Machine-learning estimates, not calculations

We ran ML-r²SCAN+rVV10 on TiAl (101) on LaGaO3 (120) (remark: this method failed a lab check: a work of adhesion's change between two substrates) and found that its W_sep is 2.1 J/m^2.

We ran ML-r²SCAN+rVV10 on a Ni2Ge (100)/MnIr (112) junction and found that its W_sep is 3.82 J/m^2.

When Fm-3m Pt(100) on P4/nmm SmSF(001) is calculated with ML-r²SCAN+rVV10 (remark: this method failed a lab check: work of separation), the W_sep is 2.14 J/m^2.

When Ti (0001) on TiC (110) is calculated with ML-r²SCAN+rVV10 (remark: this method has passed no lab check, and failed one on pairs that react), the W_sep is 5.69 J/m^2.

We ran ML-r²SCAN+rVV10 on a V3Ge (110)/δ-NbN (100) junction and found that its W_sep is 4.27 J/m^2.

We ran ML-r²SCAN+rVV10 on Au(001) on HfN(001) (rock salt structure) (remark: this method has passed no lab check, and failed one on pairs that react) and found that its W_sep is 2.82 J/m^2.

When a Mo3Te4 (10-11)/ferroelectric orthorhombic HfO2 (100) junction is calculated with ML-r²SCAN+rVV10 (remark: this method failed a lab check: work of separation), the W_sep is 0.72 J/m^2.

When Pm-3m LiTl(110) on P212121 ZnO2H2(001) is calculated with ML-r²SCAN+rVV10 (remark: this method failed a lab check: work of separation), the W_sep is 1.28 J/m^2.

When Li (110) on ZrSi2 (001) is calculated with ML-r²SCAN+rVV10 (remark: this method has passed no lab check, and failed one on pairs that react), the W_sep is 1.9 J/m^2.

We ran ML-r²SCAN+rVV10 on a BP (111)B/Y6WO12 (11-20) junction and found that its W_sep is 1.39 J/m^2.

When a PrScO3 (001)/ZnSnP2 (110) junction is calculated with ML-r²SCAN+rVV10, the W_sep is 1.25 J/m^2.

When R-3m LiPb(01-12) on Pm-3m ThRh3(100) is calculated with ML-r²SCAN+rVV10, the W_sep is 3.28 J/m^2.

When a Fe (100)/RbO (011) junction is calculated with ML-r²SCAN+rVV10 (remark: this method failed a lab check: work of separation), the W_sep is 0.01 J/m^2.

When Fm-3m Na2O(111) on C2/c NdNbO4(22-1) is calculated with ML-r²SCAN+rVV10, the W_sep is 1 J/m^2.

When an YGa2 (11-20)/CaAgAs (10-10) junction is calculated with ML-r²SCAN+rVV10 (remark: this method failed a lab check: work of separation), the W_sep is 2.31 J/m^2.

When Fm-3m Co2MnSn(111) on Im-3m Ra(100) is calculated with ML-r²SCAN+rVV10, the W_sep is 1.87 J/m^2.